Estimates for ideal, clean interfaces

crystal & method & remark & work of separation [J/m^2] \\
\hline
YAlO$_{3}$(010)/Sc(0001) interface & ML-estimated r2SCAN+rVV10 & this method failed a lab check: a work of adhesion's change between two substrates & 3.56 \\